GdSSeO has an ML-estimated fundamental band gap of 2.0 eV.